Machine-learning estimates, not calculations

Task: estimate the estimated HSE06 result for the (Nb(Mo) + Hf(Mo)) complex in 2H-MoS2 (remark: shallow levels aren't counted).
Answer: transition level above valence band (-2/-3) 1.07 eV

Q: What does ML-estimated HSE06 give for the (V(O) + Fe(Al)) complex in sapphire (Al2O3) (remark: shallow levels aren't counted)?
A: The transition level above valence band (0/-1) is 4.77 eV.

Q: What does ML-HSE06 give for the (Mg(Al) + Ba(Al)) complex in AlN (remark: shallow levels aren't counted)?
A: The transition level above valence band (0/-1) is 1.47 eV.

Task: estimate the ML-estimated HSE06 result for the (W(Zr) + Sr(Zr)) complex in monoclinic ZrO2 (remark: shallow levels aren't counted).
Answer: transition level above valence band (-1/-2) 3.97 eV

Q: What does ML-predicted HSE06 give for the (Cd(Hf) + Be(Hf)) complex in monoclinic HfO2 (remark: shallow levels aren't counted)?
A: The transition level above valence band (-2/-4) is 2.14 eV.

Task: estimate the ML-HSE06 result for the (Te(N) + Ag(Ga)) complex in GaN (remark: shallow levels aren't counted).
Answer: transition level above valence band (0/-1) 1.63 eV

Task: estimate the estimated HSE06 result for the (Co(i) + Li(La)) complex in rhombohedral LaAlO3 in R-3c (remark: shallow levels aren't counted).
Answer: transition level above valence band (+1/0) 1.64 eV

Q: What does ML-estimated HSE06 give for Zr on Si's site next to a vacancy of O in Si2N2O in Cmc21 (remark: shallow levels aren't counted)?
A: The transition level above valence band (+2/0) is 1.61 eV.